Learned estimates of DFT results for possibly hypothetical materials (not simulated directly)

Calculations on Au5Ge (C2) with ML-r2SCAN yield an absorptive part of the interband relative permittivity at 0.75 eV of 74.
With ML-r2SCAN+U, we obtain for Na3NiCo3S8 (P21/c) an energy difference between the first and second conduction bands of 0.08 eV.
With ML-r2SCAN, we obtain for Gd2GeB2O8 (Pbcn) an effective hole mass for density of states calculations of 10.4 m_e.
Calculations on Ce2TiSe6 (C2/m) with ML-r2SCAN+rVV10 yield a worst-axis ρ0λ of 417 ×10⁻¹⁶ Ω m².
Calculations on LiAgCo2O4 (P63/mmc) with ML-r2SCAN+U yield an energy separation to the next conduction band of the same spin of 0.04 eV.
With ML-r2SCAN, we obtain for HfCuIn2 (P4/mmm) an elastic anisotropy index Aᵁ of 0.104.
Calculations on MnF4 (Pnma) with ML-r2SCAN+U+rVV10 yield a valence-band separation Ev1 − Ev2 within the VBM spin channel of 0.001 eV.
Calculations on Hf2Rh5PtB (I4mm) with ML-r2SCAN yield a cohesive energy (E_coh) of 6.66 eV atom⁻¹.
With ML-r2SCAN, we obtain for Hg6Rh2Au (P21/c) a cohesive energy per atom with spin-orbit coupling (SOC) of 2.01 eV atom⁻¹.
With ML-r2SCAN+U and HSE06, we obtain for ZnTiSb2O8 (Cmmm) an electronic polarizability αe of 17.0 Å³ per formula unit.
With ML-r2SCAN+U, we obtain for TlNbF6 (R-3) a predicted minimum direct energy gap of 4.68 eV.
With ML-r2SCAN with HSE06 band edges, we obtain for Sr on Ag's site in YAgSe2 (P212121) (in the growth that favours it most) (remark: further charges may be stable) a formation energy at the VBM for charge state +1 of 0.50 eV.